Machine-learning estimates, not calculations

Cu2CdSnS4(001)/Ge(100) junction / estimated r2SCAN+rVV10 / work of separation 0.74 J/m²
Pd3S(110)/Si(110) junction / estimated r2SCAN+rVV10 (remark: this method failed a lab check: work of separation) / work of separation 3.12 J/m²
AlGaN2(100) [wurtzite (11-20)]/Ca2GeO4(010) junction / estimated r2SCAN+rVV10 / work of separation 1.65 J/m²
ZrS3(001)/Ge(100) junction / estimated r2SCAN+rVV10 / work of separation 0.61 J/m²
Sr2Si(010)/SrAs(10-10) junction / estimated r2SCAN+rVV10 / work of separation 1.12 J/m²
CaS(100)/Ba2ZnN2(001) junction / estimated r2SCAN+rVV10 / work of separation 1.15 J/m²
Fm-3m ThO2(111) on P42/mmc PtS(110) / estimated r2SCAN+rVV10 / work of separation 0.75 J/m²
Fm-3m CaF2(110) on R-3m KErS2(0001) / estimated r2SCAN+rVV10 / work of separation 0.25 J/m²
TiTc(100)/PdCu3(110) junction / estimated r2SCAN+rVV10 / work of separation 3.78 J/m²
P4/mbm Hf3Si2(110) on Immm Sr2PdO3(001) / estimated r2SCAN+rVV10 (remark: this method failed a lab check: work of separation) / work of separation 2.12 J/m²
OsO2(101) (rutile type) with a Pt(111) overlayer / estimated r2SCAN+rVV10 (remark: this method has passed no lab check, and failed one on pairs that react) / work of separation 2.15 J/m²
PtCoO2(01-12)/MgB7(010) junction / estimated r2SCAN+rVV10 (remark: this method failed a lab check: work of separation) / work of separation 2.51 J/m²
Pt(110)/ZnGeP2(101) junction / estimated r2SCAN+rVV10 (remark: this method failed a lab check: work of separation) / work of separation 3.42 J/m²
Ta5B6(111)/Cu(110) junction / estimated r2SCAN+rVV10 / work of separation 3.84 J/m²
Cu3Au(111) on NaCl(001) (rock salt structure) / estimated r2SCAN+rVV10 (remark: this method failed a lab check: a work of adhesion's change between two substrates) / work of separation 0.44 J/m²
Cu2SnTe3(121)/Pd(100) junction / estimated r2SCAN+rVV10 / work of separation 2.67 J/m²
NbSe3(001)/Gd2Ti2O7(110) junction / estimated r2SCAN+rVV10 (remark: this method failed a lab check: work of separation) / work of separation 0.4 J/m²
Na(100)/BeS(100) junction / estimated r2SCAN+rVV10 (remark: this method failed a lab check: work of separation) / work of separation 0.8 J/m²
Ni3S2(21-31)/AgI(111)A junction / estimated r2SCAN+rVV10 (remark: this method failed a lab check: work of separation) / work of separation 0.4 J/m²
P-4m2 AlInP2(001) [zincblende (100)] on Cmc21 Cs2Se3(010) / estimated r2SCAN+rVV10 / work of separation 0.58 J/m²
ZnSe(100)/InGaAs2(100) [zincblende (110)] junction / estimated r2SCAN+rVV10 / work of separation 0.54 J/m²
SnO2-terminated BaSnO3(001) (cubic perovskite type) with a Fe(110) overlayer / estimated r2SCAN+rVV10 (remark: this method failed a lab check: a work of adhesion's change between two substrates) / work of separation 2.36 J/m²
BaZnF4(110)/cubic C(111) junction / estimated r2SCAN+rVV10 / work of separation 1.2 J/m²
cubic TaN(100)/NiSi(001) junction / estimated r2SCAN+rVV10 / work of separation 2.34 J/m²
AuZn(111)/hexagonal GaN(11-20) junction / estimated r2SCAN+rVV10 (remark: this method failed a lab check: work of separation) / work of separation 1.96 J/m²
Pm-3m YPt3(100) on I-42m Cu2CdGeSe4(001) / estimated r2SCAN+rVV10 (remark: this method failed a lab check: work of separation) / work of separation 1.81 J/m²
P-62m Pd2Si(10-10) on P63/mmc NbSe2(0001) / estimated r2SCAN+rVV10 / work of separation 1.19 J/m²
ScPd3(100)/Mo(100) junction / estimated r2SCAN+rVV10 / work of separation 4.02 J/m²
MgB2(10-10)/HfN(100) junction / estimated r2SCAN+rVV10 / work of separation 3.39 J/m²
Ni3Sn4(100)/SmSF(001) junction / estimated r2SCAN+rVV10 (remark: this method failed a lab check: work of separation) / work of separation 1.45 J/m²
Bi2Ir2O7(100)/HfW2(100) junction / estimated r2SCAN+rVV10 / work of separation 5.17 J/m²
P63/mmc Hf(10-11) on Fm-3m MgSe(100) / estimated r2SCAN+rVV10 (remark: this method failed a lab check: work of separation) / work of separation 1.62 J/m²